Crystal; Space group; Method; Optical absorption edge at 10 μm⁻¹ (direct transitions only) [eV]
magnesium niobium nitride Mg₂NbN₃; No. 67; ML-r²SCAN shifted to the HSE06 gap; 3.55
C₂₆H₁₆N₄O₄; No. 2; ML-r²SCAN+rVV10 shifted to the HSE06 gap; 3.36
sodium lead chloride Na₂PbCl₄; No. 65; ML-r²SCAN+rVV10 shifted to the HSE06 gap; 5.19
neodymium promethium protactinium oxide Nd₃PmPa₄O₁₆; No. 115; ML-r²SCAN shifted to the HSE06 gap; 5.20
Na3SF; Im-3; ML-r²SCAN shifted to the HSE06 gap; 4.67
strontium thallium oxide SrTl₂O₄; No. 62; ML-r²SCAN shifted to the HSE06 gap; 2.84
TlRh(SeO₄)₂; No. 12; ML-r²SCAN shifted to the HSE06 gap; 4.09
copper zirconium bismuth sulfide CuZrBiS₄; No. 176; ML-r²SCAN shifted to the HSE06 gap; 2.01
NdGa₃(BO₃)₄; No. 146; ML-r²SCAN+rVV10 shifted to the HSE06 gap; 7.47
Sr10As2Se7; Pnnm; ML-r²SCAN shifted to the HSE06 gap; 2.77
Bi6ZnO4(PO4)4; P1; ML-r²SCAN shifted to the HSE06 gap + SOC; 4.67
Ni₄TeH₄SeO₁₀; No. 46; ML-r²SCAN+rVV10 shifted to the HSE06 gap; 4.52